The accepted ML-estimated band gap of Mg0.8Ni0.2O is 4.83 eV. The accepted ML-estimated band gap of Zn0.92Ba0.08S is 3.40 eV. The accepted ML-estimated band gap of RbAlFeS3 is 1.24 eV. The accepted ML-estimated band gap of Ca3H30Mn3Tm is 2.59 eV.